Formula  Symmetry  Case  Theory  Remark  Result
BaCaMgSbP  P21/c  -  ML-r2SCAN+rVV10  -  electron effective mass 0.44 mₑ
amorphous Ge42W37Ga21 oxide  -  -  ML-r2SCAN+rVV10  a learned potential made the glass  energy of formation ΔEf -1.96 eV/atom
film of tetragonal Hf3Te2 (001) on tetragonal ZrO2 (101)  -  -  ML-r2SCAN+rVV10 with HSE06 band edges  this method failed a lab check  electron Schottky barrier 2.06 eV
Ta4TiH2O13  Fdd2  (150) surface  ML-r2SCAN+D4  -  surface formation energy 1.02 J/m²